Predictions of a model fitted to DFT for materials that may not exist (not calculations).

With ML-r2SCAN with HSE06 band edges, we obtain for the YSn3/4H-SiC(000-1) metal-semiconductor junction (remark: this method failed a lab check) an electron barrier of 2.32 eV.

With ML-r2SCAN with HSE06 band edges, we obtain for the TiAl2/diamond(111) metal-semiconductor junction (remark: this method failed a lab check) an electron barrier of 4.07 eV.